Surrogate-model predictions

crystal & system & functional & result \\
\hline
HfZrO4 & interstitial Ag atoms, q = 0, ordered ferroelectric & ML-r2SCAN & migration enthalpy 1.11 eV \\
rock-salt MgO & complex of substitutional Be on the Mg site and one C atom in an interstitial position at nearest-neighbour separation & ML-predicted HSE06 & binding energy (positive if they attract) (Be_Mg(0) + C_i(+4) → Be_Mg–C_i(+4)) 2.12 eV \\